Predictions of a model fitted to DFT

tetragonal BBe2LiS4 (space group I-4, #82); ML-DFT (r2SCAN); formation energy from the elements: -1.02 eV/atom
tetragonal B2Nb3 (space group P4/mbm, #127); ML-DFT (r2SCAN); formation energy from the elements: -0.70 eV/atom
tetragonal Ag2GaInS4 (space group I-4, #82); ML-HSE06+D3; formation energy from the elements: -0.58 eV/atom
hexagonal Co8Ge4Mn2TiZr (space group P-62m, #189); ML-DFT (r2SCAN); formation energy from the elements: -0.33 eV/atom
hexagonal Fe9Ga2In7 (space group P-62m, #189); ML-DFT (r2SCAN); formation energy from the elements: 0.07 eV/atom
Cs4Rb3TlBr8 (space group R-3m); ML-r2SCAN+rVV10; formation energy from the elements: -1.87 eV/atom
tetragonal GePrRu (space group P4/nmm, #129); ML-DFT (r2SCAN); formation energy from the elements: -0.72 eV/atom
hexagonal Ba8Bi8Ga3Sr (space group P6_3mc, #186); ML-r2SCAN+rVV10; formation energy from the elements: -1.00 eV/atom
tetragonal AlCo4Mn3 (space group I4/mmm, #139); ML-DFT (r2SCAN); formation energy from the elements: -0.24 eV/atom
Sn2Cu5Ta12 (space group R-3m); ML-DFT (r2SCAN); formation energy from the elements: 0.04 eV/atom
trigonal NaPrSe3Sn (space group P3m1, #156); ML-r2SCAN+rVV10; formation energy from the elements: -1.42 eV/atom
hexagonal Al2CaPt3 (space group P6/mmm, #191); ML-DFT (r2SCAN); formation energy from the elements: -1.11 eV/atom
Y2ScAuO (space group P4/mmm); ML-DFT (r2SCAN); formation energy from the elements: -1.66 eV/atom
triclinic Bi2HLaO4Se (space group P-1, #2); ML-optB86b-vdW; formation energy from the elements: -1.74 eV/atom
monoclinic CoCuY3 (space group C2/m, #12); ML-r2SCAN+rVV10; formation energy from the elements: -0.06 eV/atom
monoclinic CaHf2MnSe6 (space group C2/m, #12); ML-DFT (r2SCAN); formation energy from the elements: -1.56 eV/atom
Y2SiBr2 (space group P3221); ML-DFT (r2SCAN); formation energy from the elements: -1.55 eV/atom
trigonal CaIrO6Te (space group P-31c, #163); ML-r2SCAN+U; formation energy from the elements: -1.65 eV/atom
MgRhIr2B (space group P4/mmm); ML-DFT (r2SCAN); formation energy from the elements: -0.37 eV/atom
monoclinic GeTa4Te5 (space group C2/m, #12); ML-DFT (r2SCAN); formation energy from the elements: -0.39 eV/atom
triclinic Cr4Cs2O16SrTi (space group P-1, #2); ML-DFT (r2SCAN); formation energy from the elements: -2.31 eV/atom
rhombohedral Mg3NSb (space group R-3m, #166); ML-DFT (r2SCAN); formation energy from the elements: -0.70 eV/atom
cubic B2Cl6OV2 (space group Fd-3m, #227); ML-r2SCAN+U; formation energy from the elements: -1.45 eV/atom
hexagonal Hf2N3Ti (space group P6_3mc, #186); ML-DFT (r2SCAN); formation energy from the elements: -1.86 eV/atom